Please note that all values here are machine-learned estimates of the indicated method's results, not actual calculations or measurements. Some random noise has been added.

The ML-HSE06 number for the cumulative binding energy of a vacancy whose nearest neighbours include one Zn and three Be in diamond cubic Si (Fd-3m) (remark: all defects neutral) is about 6.23 eV.
The segregation energy (energy change on moving the dopant from inside the semiconductor to its most stable interface site) obtained with ML-r2SCAN for substitutional Mg on the Si site at the Er3Si5 (AlB2 type with ordered vacancies)/silicon(110) interface (remark: an idealized interface) is about -3.2 eV.
Estimated complex binding energy (neutral defects, energy released on pairing) for the carbon–fluorine complex (C_{O}–F_{i}) in cuprite (red copper oxide) (ML-HSE06): 1.09 eV.
Based on ML-r2SCAN, the relaxed adhesion energy (work per area to split the interface, minimized over which surface keeps the impurity) for a layer of barium(110) on a substrate of titanium carbide (110) with 9.5 N atoms per square nanometre sandwiched between them (remark: not checked against measurements) is estimated at 2.46 J/m2.
Note that the ML-HSE06 total association energy (energy released when the vacancy and all dopants come together, all species neutral) for the vacancy-centred Sn3V cluster in diamond-cubic Ge (Fd-3m) is 1.7 eV.
Note that the ML-HSE06 binding energy Eb (neutral pair from neutral constituents, isolated defects minus complex) for Na on Si's site next to interstitial Al in 4H-SiC (P63mc) is 5.1 eV.
This section concerns the H(i)-Ru(i) associate in zinc-blende GaP (F-43m, No. 216), whose binding energy Eb (neutral pair from neutral constituents, energy released on pairing) in ML-HSE06 is 2.10 eV.
Q: What is the ML-r²SCAN+rVV10 relaxed work of separation (impurity left on the energetically preferred surface) for copper(001) on divanadium carbide (111) with an amount of F equivalent to 1/4 ML trapped beneath the film (remark: this method has passed no lab check, and failed one on pairs that react)? A: 1.5 J/m2.
[ML-HSE06] The binding energy Eb (neutral defects, positive means attraction) for the Sb_Si-Re_Ge associate in zincblende Si0.5Ge0.5 (F-43m, an ordered alloy) is 1.2 eV.
The entry for the rhenium(0001)/yttrium orthovanadate (100) interface with B at 7.9 atoms per nm² (remark: not checked against measurements) records the ML-r2SCAN relaxed interfacial work of separation as about 0.8 J/m2.
ML-HSE06 | a monovacancy with two S substituted in its first shell in Ge (germanium) after capturing an interstitial B atom | interstitial trapping energy (energy before capture minus energy after, neutral charge states throughout) | 3.06 eV
For a P–Hf defect pair (PSi–HfSi) in silicon, the ML-HSE06 binding energy for neutral defects (positive = bound) is 1.4 eV.
For interstitial Cl at the interface between lead and silicon(110) (remark: an idealized interface), we find the ML-r2SCAN interfacial segregation energy to be about -3.0 eV.
Checked the ML-HSE06 binding energy of the complex (positive = bound) for neutral defects for a cobalt-on-scandium substitution neighboring a tellurium-on-oxygen substitution (Co_Sc–Te_O) in C-type scandium sesquioxide and got 2.0 eV.
